Predictions of a model fitted to DFT for known or invented materials (not calculations)

When Pr₂NiSn₄ (Pnma) is calculated with ML-r²SCAN, the plasma frequency is 2.49 eV.
When Nb₇V₃Cr₂In₇ (P4/mmm) is calculated with ML-r²SCAN, the plasma frequency is 2.49 eV.
When Fe4AlGe (C2/m) is calculated with ML-r²SCAN, the r2SCAN plasma frequency is 5.16 eV.
When Cr3PdPt12 (P4/mmm) is calculated with ML-r²SCAN, the plasma frequency is 4.72 eV.
When Pt₃AuBi (P2₁/m) is calculated with ML-r²SCAN, the plasma frequency is 3.72 eV.
We ran ML-r²SCAN on CoAl₂Si (P2₁/c) and found that its plasma frequency is 3.01 eV.
We ran ML-r2SCAN+rVV10 on CaLaN (P3m1) and found that its plasma frequency is 2.44 eV.
When Sc₆Ru₂Al (Immm) is calculated with ML-r²SCAN, the plasma frequency is 1.63 eV.
When La₆Al₅N₂ (Pmmn) is calculated with ML-r²SCAN, the plasma frequency is 1.74 eV.
When Ba₂PdSn (Pmmn) is calculated with ML-r²SCAN, the plasma frequency is 1.28 eV.
When Mg₂MnZn₃Mo₃Pd₉ (R3) is calculated with ML-r²SCAN, the plasma frequency is 2.81 eV.
We ran ML-r²SCAN on Sc4Cu5Ni2Ag3Pt10 (Cm) and found that its plasma frequency is 3.34 eV.
We ran ML-r²SCAN on Y₆Co₂Ge (P4/mmm) and found that its plasma frequency is 1.89 eV.
We ran ML-r2SCAN+rVV10 on Ba₃PtSe (P3m1) and found that its plasma frequency is 1.39 eV.
When Hf₃Nb₃N (Fd-3m) is calculated with ML-r²SCAN, the plasma frequency is 2.07 eV.
When YPd₈Cu₄ (I4/mmm) is calculated with ML-r²SCAN, the plasma frequency is 3.89 eV.
When AlFe2Ir (P4/mmm) is calculated with ML-r²SCAN, the plasma frequency is 4.58 eV.
We ran ML-r²SCAN on Ca3Al2Sn3 (Pnma) and found that its plasma frequency is 1.15 eV.
When Sc₁₀Te₂As₂Se₃S (Cm) is calculated with ML-r2SCAN+rVV10, the plasma frequency is 2.01 eV.
When Zr₃Ru₄Ba (Pmmm) is calculated with ML-r²SCAN, the plasma frequency is 4.53 eV.
When Zr₄Ti₂Sn₃C₃ (C2/c) is calculated with ML-r²SCAN, the plasma frequency is 3.80 eV.
When Y₇Zr₇Co₃Pt₇Rh (Immm) is calculated with ML-r²SCAN, the plasma frequency is 2.31 eV.
When AuCu4As2 (R-3m) is calculated with ML-r2SCAN, from the Fermi surface, the average plasma frequency is 4.99 eV.
We ran ML-r²SCAN on Sc11Mn2Fe2PbW (C2/m) and found that its plasma frequency is 1.44 eV.